These calculated values have been blurred a little, so none is exact

crystal; space group; system; theory; remark; result
3C-SiC; -; Pt diffusing interstitially, q = +2; approximate r²SCAN; -; 3D migration energy barrier E_m 2.26 eV
hcp Ti; -; He diffusing interstitially; approximate r²SCAN; -; 3D migration energy barrier E_m 0.36 eV
GaSb; -; V_Ga-mediated In_Ga diffusion, q = -3; approximate HSE06; -; 3D migration energy barrier E_m 1.99 eV
rock-salt TaC; -; V_Ta-mediated Zn_Ta diffusion; approximate r²SCAN; The lowest form has the vacancy as far from the guest as the definition allows, so they may repel, and be kept together only by the definition; 3D migration energy barrier E_m 4.64 eV
anatase TiO2; -; P diffusing interstitially, q = +5; approximate r²SCAN; -; 3D migration energy barrier E_m 2.12 eV
ordered ferroelectric Hf0.5Zr0.5O2; -; In diffusing interstitially, q = +1; approximate r²SCAN; -; migration barrier along [1 0 0] 1.22 eV
bcc Ta; -; V_Ta-mediated Si_Ta diffusion; approximate r²SCAN; -; 3D migration energy barrier E_m 1.25 eV
θ-Al2O3; -; Cl diffusing interstitially, q = +1; approximate r²SCAN; -; migration barrier along [0 1 0] 0.14 eV
MgO; -; V_Mg-mediated Sc_Mg diffusion, q = -1; approximate r²SCAN; -; 3D migration energy barrier E_m 2.93 eV
tetragonal SrTiO3; -; Ge diffusing interstitially, q = +4; approximate r²SCAN; -; 3D migration energy barrier E_m 0.51 eV
monoclinic ZrO2; -; La diffusing interstitially, q = +3; approximate r²SCAN; -; migration barrier along [1 -1 0] 1.72 eV
β-Ga2O3; -; Cu diffusing interstitially, q = +1; approximate HSE06; -; migration barrier along [0 1 0] 0.06 eV
GaP; F-43m; Ta migration by the interstitial mechanism, zinc-blende, charge +2, unpaired electrons: 3; approximate r²SCAN; "If the spin changes on the way, to 1 unpaired electrons, the barrier in r2SCAN could be as low as 1.89 eV; If the spin changes on the way, to 1 unpaired electrons, the barrier in HSE06 could be as low as 2.06 eV"; 3D migration energy barrier E_m 1.68 eV
ordered crystalline InGaZnO4; -; K diffusing interstitially, q = +1; approximate r²SCAN; "r2SCAN's barrier changed by -0.36 eV from the smaller supercell to the larger, so it may not be converged in the cell's size; In r2SCAN a form with the displaced host atom further from the guest, or the host further rearranged, lies up to 0.2 eV below the lowest compact form"; migration barrier along [0 1 0] 1.32 eV
Y3Al5O12; Ia-3d; Br migration by the interstitial mechanism, garnet, charge -1; approximate r²SCAN; In r2SCAN a form with the displaced host atom further from the guest, or the host further rearranged, lies up to 0.9 eV below the lowest compact form; 3D migration energy barrier E_m 1.24 eV
bulk 2H-WS2; -; Hf diffusing interstitially, q = 0; approximate r²SCAN; "In r2SCAN a form with the displaced host atom further from the guest, or the host further rearranged, lies up to 0.2 eV below the lowest compact form; If the spin changes on the way, to 2 unpaired electrons, the barrier in r2SCAN could be as low as 0.64 eV; If the spin changes on the way, to 2 unpaired electrons, the barrier in HSE06 could be as low as 0.69 eV"; 2D migration barrier in the (0 0 1) plane 0.56 eV
zircon-type ZrSiO4; -; Cl diffusing interstitially, q = -1; approximate r²SCAN; In r2SCAN a form with the displaced host atom further from the guest, or the host further rearranged, lies up to 0.5 eV below the lowest compact form; migration barrier along [0 0 1] 0.29 eV
rhombohedral LiTaO3; -; Sn diffusing interstitially, q = +2; approximate HSE06; -; 3D migration energy barrier E_m 4.06 eV
hexagonal La2O3; -; F diffusing interstitially, q = -1; approximate HSE06; -; 2D migration barrier in the (0 0 1) plane 1.14 eV
HfO2; P21/c; Ca migration by the interstitial mechanism, monoclinic, charge +2; approximate r²SCAN; -; 2D migration barrier in the (-1 0 2) plane 2.13 eV
BAs; F-43m; C migration by the interstitial mechanism, zinc-blende, charge -2; approximate r²SCAN; -; barrier to migration along, but not necessarily only along, [0 0 1] 1.51 eV
orthorhombic Si2N2O; -; Li diffusing interstitially, q = +1; approximate r²SCAN; -; migration barrier along [0 0 1] 0.07 eV